Within ML-r2SCAN+D3, amorphous Ge₁₉Sb₂₇Te₈Se₄₆ (at.%) (remark: a learned potential made the glass) is found to have a formation energy of -0.12 eV/atom. Ca₂ZnBi₂ [Cmc2₁, no. 36] was studied in ML-r2SCAN+rVV10, where its mean electron mass equals 0.235 electron masses. Within ML-DFT-PBEsol, Ag2Co2O7 [Fd-3m] is found to have a predicted band gap of 0.00 eV. Al₂Te₂S [P2₁/c, no. 14] was studied in ML-r2SCAN+rVV10 (remark: without LO-TO splitting), where its top optical phonon equals 484 cm⁻¹. Within ML-HSE06 with spin–orbit coupling, an In₀.₃₇₅Ga₀.₆₂₅As₀.₈₁₂₅Sb₀.₁₈₇₅/CdS₀.₃₇₅Se₀.₃₇₅Te₀.₂₅ heterostructure grown on ZnTe(001) (remark: this method failed a lab check) is found to have an electron barrier from the first layer into the second of 0.22 eV. Within ML-DFT-HSE06, the Y_Ba defect in Ba₃NF₃ [P2₁/m, no. 11] (remark: further charges may be stable) is found to have a transition level above valence band (+1/0) of 2.22 eV. 1L-phosphorene in contact with HfSiS was studied in ML-r2SCAN+rVV10, where its unrelaxed work of separation equals 0.31 J/m². Mg₃Cd₄S₇ [P6₃, no. 173] was studied in ML-DFT-r2SCAN (remark: without LO-TO splitting), where its top optical phonon equals 366 cm⁻¹. Within ML-DFT-r2SCAN, AlV₂Pd₁₂W [P-6m2, no. 187] is found to have a plasma frequency of 2.53 eV. Within ML-DFT-r2SCAN, HfSn(BO₃)₂ [C2, no. 5] is found to have an electronic permittivity of 3.80. Within ML-r2SCAN+rVV10, amorphous Ge29Ga20Se51 (remark: a learned potential made the glass) is found to have a formation energy of -0.31 eV/atom. Within ML-DFT-r2SCAN, CrN2 [Immm] is found to have a mean linear thermal expansion at 300 K of 4.5 ppm/K. Within ML-DFT-r2SCAN, Al and V on each other's sites in VAl₅ [P6₃22, no. 182] (charge: 0) is found to have an energy to exchange two nearby atoms of 1.45 eV. Within ML-DFT-HSE06, the Oᵢ defect in B₁₂AsP₃O₁₂ [P-1, no. 2] (remark: further charges may be stable) is found to have a transition level above valence band (0/-1) of 1.55 eV. Within ML-r2SCAN+rVV10, V₂B₃(010) [Cmcm] deposited on AlSb(100) [F-43m] (remark: this method failed a lab check) is found to have a work of separation of 2.95 J/m². Within ML-DFT-r2SCAN, Dy9Fe14Ni3Ge14 [Cmme] is found to have a plasma frequency of 1.60 eV. Within ML-r2SCAN+rVV10, BaBrCl [P4/nmm, no. 129] is found to have a hole mass of 2.04 m_e. 2L-TaSe₂ was studied in ML-r2SCAN+rVV10 (remark: this method failed a lab check), where its work of separation equals 0.359 J/m². Within ML-DFT-r2SCAN, Tc3Cu on amorphous Al2O3 with 4.5 O/nm² between them (remark: a learned potential made the glass; this method failed a lab check) is found to have an effective work function of 5.00 eV. Hf₂V₃Ga₄Pd₂₇ [P1, no. 1] was studied in ML-DFT-r2SCAN, where its bulk modulus equals 180 GPa. a GaAs₀.₈₇₅P₀.₁₂₅/In₀.₃₁₂₅Ga₀.₆₈₇₅As₀.₄₃₇₅P₀.₅₆₂₅ heterostructure grown on In₀.₁₂₅Al₀.₈₇₅As(001) was studied in ML-HSE06 with spin–orbit coupling (remark: this method failed a lab check), where its electron barrier from the first layer into the second equals -0.01 eV. Within ML-DFT-HSE06, Cl on S's site in K2ZnSb(SH)S3 [P-1] (remark: further charges may be stable) is found to have a transition level above valence band (0/-1) of 2.30 eV. Within ML-DFT-r2SCAN, Ca₂₁AcNi₇GeRu₁₅ [Cmmm, no. 65] is found to have a bulk modulus of 55 GPa. Within ML-DFT-r2SCAN, C₁₄H₁₅NO₂S₂ [P2₁, no. 4] (remark: without LO-TO splitting) is found to have a top optical phonon of 3178 cm⁻¹. Within an ML model of a learned potential, amorphous Si₀.₆₈Al₀.₃₂O₁.₃₈N₀.₃ is found to have a density of 2.55 g/cm³. Within an ML model of a learned potential, amorphous Sb95La5 oxide is found to have a density of 4.49 g/cm³. Ba₃Hf₂RuO₉ [C2/m, no. 12] was studied in ML-r2SCAN+U, where its mean electron mass equals 1.91 electron masses. Within ML-r2SCAN+rVV10 with HSE06 band edges, monolayer WSSe (S side down) on Ru(10-11) (remark: this method failed a lab check) is found to have an electron barrier of 0.74 eV. Within ML-r2SCAN with HSE06 band edges, Sc5Si3 on 3C-SiC(001) (remark: this method failed a lab check) is found to have an electron barrier of 0.25 eV. Within ML-DFT-r2SCAN, amorphous Al₀.₅₄Si₀.₃₆Sc₀.₁O₁.₄₉N₀.₁₃ (remark: a learned potential made the glass) is found to have a predicted gap with tail states of 3.71 eV. Within ML-r2SCAN+rVV10, CsK₄Si₂Se₈S₇ [Cmc2₁, no. 36] is found to have a predicted band gap of 1.38 eV. Within ML-DFT-r2SCAN, a dilute P solute in La [P6₃/mmc, no. 194] is found to have a heat of solution from its element of -2.27 eV.